Y3P2 in Pnma, (101) surface by ML-r2SCAN meta-GGA => half the trace of the surface stress tensor (tensile positive) 0.87 N/m
LaZrIr4Pd10 in #11 by ML-r2SCAN meta-GGA => localized surface plasmon resonance quality factor −ε1/ε2 at 633 nm 0.28
RhIr2B2 in P21/m by ML-r2SCAN meta-GGA => ε2^inter(1.25 eV) 28.1
La2ZrO5 in C2/m by ML-r2SCAN shifted to the HSE06 gap => estimated absorption edge offset above Eg 0.430 eV